Approximate values from a learned model for materials that may not exist (not simulated directly)

Calculations on AlInRaSe2Te (P1, #1) (calculated at 300 K) with ML-r²SCAN yield a median mean free path of heat-carrying phonons of 9.6 nm. With ML-r²SCAN, we obtain for Cs2CuGe2O6 (Fdd2, #43) a magnetisation μ0M of 0.018 T.